ML estimates (not simulated directly):

Zr₂PaLi₃S₆ in #12
functional: ML-r2SCAN
remark: without LO-TO splitting
highest optical phonon frequency at Γ: 356 cm-1